Q: What does ML-r2SCAN give for the (10-11) face of Ti<sub>2</sub>YN [P6<sub>3</sub>/mmc]?
A: The surface energy σ is 1.6 J/m2.

Q: What does ML-r2SCAN with HSE06 band edges give for a film of Hf on 3C-SiC (001) (remark: this method failed a lab check)?
A: The n-type SBH is 0.3 eV.